Estimates, from a fitted model

Table. ML-estimated elastic stiffness c_44 [GPa].
Ge0.25As0.75 27.7
V0.25La0.75 15.1
NaCl0.94F0.06 13.2
Ba(ReO4)2 12.6
VSi1.8Ge0.2 (P6422) 135
cupric iodide 9.3
Al0.8Co6.32Zr0.0176W0.8624 158
Pt3Si4 62
Mn3Ga2Ge3O12 77
CaAl2As2O7 17.8
europium tantalate 74
Mo5SiO2 104
Ru0.3Ti0.7Te1.97 17.3
silver monohydride 23.1
Si0.9Ce0.1O2 (P42/nmc) 40.0
cubic TlCuF3 (Pm-3m) 26.3
Cd2Ge 26.4
trigonal Mg0.99Mn0.01O2H2 (P-3m1) 21.9
Al2Si3O9 32.0
Sr(HO)2 12.0
Hf2In2O7 90
Rb2Ag3Br2Cl3 6.1
CsZnCl3 5.5
Ta0.34W0.66 112
V0.8Cr0.2 40.5
Ir3C 110
Rb0.2Ba0.8 6.2
Ti1.28Ni0.72 48.5
Mg0.23Nb0.77PbO3 61
SmGa8Fe4 (I4/mmm) 48.3
Cs2NaTbBr6 7.9
Dy2O7Te2 37.5